Learned estimates of DFT results for known or invented materials.

ML-DFT (r2SCAN) gives amorphous Ni<sub>45</sub>Au<sub>32</sub>K<sub>23</sub> alloy (remark: a learned potential made the glass) a material density of 9.12 g/cm3.
ML-DFT (r2SCAN) gives cubic Mg<sub>4</sub>Pt<sub>3</sub>Y (Im-3m) a bulk modulus of 96 GPa.
ML-r2SCAN+rVV10 with HSE06 band edges predicts that RuAl(110) on ZnO(10−10) (wurtzite structure) has an E<sub>c</sub> − E<sub>F</sub> at the interface of -0.01 eV.
ML-DFT (PBEsol) predicts that cubic Ga<sub>3</sub>NTi<sub>4</sub> (Pm-3m) has a formation energy of -0.81 eV atom⁻¹.
ML-DFT (r2SCAN) gives the (101) face of orthorhombic As<sub>2</sub>Cd<sub>3</sub>Ga<sub>3</sub>S<sub>3</sub>Sb (P2<sub>1</sub>2<sub>1</sub>2<sub>1</sub>) a VBM depth below vacuum of 5.31 eV.
ML-DFT (r2SCAN) gives triclinic ordered Hf<sub>0.875</sub>Ti<sub>0.125</sub>O<sub>2</sub> (P1) a static relative permittivity of 24.2.
ML-DFT (r2SCAN) predicts that amorphous As65Sr25Mg10 oxynitride with 5% N (remark: a learned potential made the glass) has an energy of formation of -2.24 eV atom⁻¹.
ML-DFT (r2SCAN) predicts that the neutral tellurium vacancy (V<sub>Te</sub>) in rhombohedral Ge<sub>2</sub>Sb<sub>2</sub>Te<sub>3</sub> (R-3m) (Te-rich) has an energy of formation of 1.02 eV.
ML-r2SCAN+rVV10 gives NbV2Se4S2 (P3m1) an unscreened plasma frequency of 0.96 eV.
ML-r2SCAN+rVV10 gives the Pt (001)/TaN (110) (rock salt type) interface (remark: this method failed a lab check) an ideal work of separation of 4.87 J m-2.
ML-r2SCAN+rVV10 predicts that a-Y<sub>2</sub>O<sub>3</sub>-SiO<sub>2</sub> (molar ratio 75.4:24.6) (remark: a learned potential made the glass) has a material density of 4.86 g/cm3.
ML-r2SCAN+rVV10 gives a-Sb<sub>41</sub>Se<sub>38</sub>Si<sub>16</sub>S<sub>5</sub> (remark: a learned potential made the glass) an E of 20.5 GPa.
ML-DFT (r2SCAN) gives tetragonal AlBaZn<sub>2</sub>Zr (I-4m2) a predicted band gap of 0.00 eV.
ML-r2SCAN with HSE06 band edges gives YCu<sub>2</sub> on Si (100) (remark: this method failed a lab check) an E<sub>c</sub> − E<sub>F</sub> at the interface of 0.17 eV.
ML-DFT (r2SCAN) gives Ba3La6Y3Ge16Ir4 (I4/mmm) a direction-averaged coefficient of linear thermal expansion (CLTE) at 300 K of 11.5 10⁻⁶/K.
ML-r2SCAN with HSE06's shift gives a-Si<sub>0.94</sub>Zr<sub>0.06</sub>O<sub>1.69</sub>N<sub>0.21</sub> (remark: a learned potential made the glass; this method failed a lab check) a predicted E<sub>Tauc</sub> of 5.30 eV.